C4H16Cl6N2Th [Pnnm] was studied in ML-r²SCAN+rVV10, where its m_e* equals 33 m0.